Estimates for ideal, clean interfaces

Q: What does ML-estimated r2SCAN+rVV10 give for cubic Rh(110) grown on cubic Bi₂Sn₂O₇(110) (remark: this method failed a lab check: work of separation)?
A: The work of separation is 1.58 J/m².

Task: estimate the ML-estimated r2SCAN+rVV10 result for hexagonal Be(0001) grown on tetragonal TaRu(111).
Answer: work of separation 5 J/m²

Task: estimate the ML-estimated r2SCAN+rVV10 result for cubic VN(100) grown on trigonal Ti₂O(0001).
Answer: work of separation 4.29 J/m²

Q: What does ML-estimated r2SCAN+rVV10 give for trigonal GeO₂(101̄0) grown on monoclinic ScAl₃N₄(010) [wurtzite (11-20)]?
A: The work of separation is 3.26 J/m².

Task: estimate the ML-estimated r2SCAN+rVV10 result for cubic ErAs(100) grown on cubic LuMg(100).
Answer: work of separation 1.92 J/m²

Task: estimate the ML-estimated r2SCAN+rVV10 result for hexagonal CrSb(0001) grown on hexagonal YCu₅(101̄0).
Answer: work of separation 2.32 J/m²

Task: estimate the ML-estimated r2SCAN+rVV10 result for Pm-3m Pd3Sn(111) on P63/mmc Ti3AlC2(0001).
Answer: work of separation 4.22 J/m²

Q: What does ML-estimated r2SCAN+rVV10 give for hexagonal Pt₂B(0001) grown on hexagonal CdSe(0001)A (remark: this method failed a lab check: work of separation)?
A: The work of separation is 1.31 J/m².

Q: What does ML-estimated r2SCAN+rVV10 give for cubic ZrB₁₂(100) grown on tetragonal HfGeO₄(001) (remark: this method failed a lab check: work of separation)?
A: The work of separation is 1.7 J/m².

Task: estimate the ML-estimated r2SCAN+rVV10 result for cubic Pb(100) grown on tetragonal Nb₅Se₄(110).
Answer: work of separation 0.85 J/m²

Task: estimate the ML-estimated r2SCAN+rVV10 result for tetragonal TiAl(001) grown on cubic TaIr₃(111).
Answer: work of separation 5.57 J/m²

Task: estimate the ML-estimated r2SCAN+rVV10 result for cubic TiN(100) grown on cubic CaS(100) (remark: this method failed a lab check: work of separation).
Answer: work of separation 0.54 J/m²

Task: estimate the ML-estimated r2SCAN+rVV10 result for tetragonal FeF₂(101) grown on trigonal BaSb₂O₆(112̄0).
Answer: work of separation 0.99 J/m²

Task: estimate the ML-estimated r2SCAN+rVV10 result for Pnma MgB4(100) on R-3m Bi2Te3(0001).
Answer: work of separation 0.49 J/m²

Task: estimate the ML-estimated r2SCAN+rVV10 result for cubic CsBr(110) grown on cubic LuN(100).
Answer: work of separation 0.36 J/m²

Q: What does ML-estimated r2SCAN+rVV10 give for orthorhombic FeB(110) grown on orthorhombic BaCu₂Se₂(001) (remark: this method failed a lab check: work of separation)?
A: The work of separation is 1.95 J/m².

Task: estimate the ML-estimated r2SCAN+rVV10 result for hexagonal Ni₃N(0001) grown on rhombohedral Al₂O₃(0001) (remark: this method failed a lab check: work of separation).
Answer: work of separation 2.13 J/m²

Q: What does ML-estimated r2SCAN+rVV10 give for P63/mmc NiAs(10-11) on C2/m Gd3BiO3(20-1) (remark: this method failed a lab check: work of separation)?
A: The work of separation is 2.05 J/m².

Task: estimate the ML-estimated r2SCAN+rVV10 result for Cmcm TaB(001) on P-62m CaAgAs(10-10) (remark: this method failed a lab check: work of separation).
Answer: work of separation 2.35 J/m²

Task: estimate the ML-estimated r2SCAN+rVV10 result for P63/mmc Pr(0001) on I41/amd ScPO4(100) (remark: this method failed a lab check: work of separation).
Answer: work of separation 1.37 J/m²

Task: estimate the ML-estimated r2SCAN+rVV10 result for hexagonal NbN(101̄0) grown on tetragonal Y₂BiO₂(103).
Answer: work of separation 1.37 J/m²

Q: What does ML-estimated r2SCAN+rVV10 give for rhombohedral PdCoO₂(0001) grown on orthorhombic SrH₂(100) (remark: this method failed a lab check: work of separation)?
A: The work of separation is 2.8 J/m².

Task: estimate the ML-estimated r2SCAN+rVV10 result for cubic GaAs(110) grown on cubic K₂O(110).
Answer: work of separation 0.86 J/m²

Task: estimate the ML-estimated r2SCAN+rVV10 result for P63/mmc Er(10-11) on I4/mmm TaNi2(001).
Answer: work of separation 3.9 J/m²

Task: estimate the ML-estimated r2SCAN+rVV10 result for cubic LaNi₂(110) grown on cubic K₃AuO(100) (remark: this method failed a lab check: work of separation).
Answer: work of separation 1.47 J/m²

Q: What does ML-estimated r2SCAN+rVV10 give for cubic AlP(100) grown on tetragonal ZnGa₂Se₄(100)?
A: The work of separation is 1.04 J/m².

Task: estimate the ML-estimated r2SCAN+rVV10 result for hexagonal HfB₂(101̄1) grown on cubic NdPt₂(110).
Answer: work of separation 3.4 J/m²

Task: estimate the ML-estimated r2SCAN+rVV10 result for cubic Yb(100) grown on monoclinic Ga₂O₃(100) (remark: this method failed a lab check: work of separation).
Answer: work of separation 1.36 J/m²

Task: estimate the ML-estimated r2SCAN+rVV10 result for rhombohedral Ti₈C₅(011̄2) grown on cubic HoS(100).
Answer: work of separation 1.7 J/m²

Q: What does ML-estimated r2SCAN+rVV10 give for tetragonal PaAs₂(001) grown on cubic ZnSe₂(100) (remark: this method failed a lab check: work of separation)?
A: The work of separation is 0.78 J/m².

Q: What does ML-estimated r2SCAN+rVV10 give for Im-3m Ta(110) on I4/mmm Y2BiO2(103)?
A: The work of separation is 2.29 J/m².

Task: estimate the ML-estimated r2SCAN+rVV10 result for Pm-3n Mo3Ga(100) on Pm-3m PrMg(100).
Answer: work of separation 3.13 J/m²